Surrogate-model predictions

Compound  Space group  Case  Theory  Migration barrier [eV]
SiC  F-43m, cubic  diffusion of the Zr_C-V_C complex, 3C, charge state 0  ML-estimated r2SCAN meta-GGA  5.54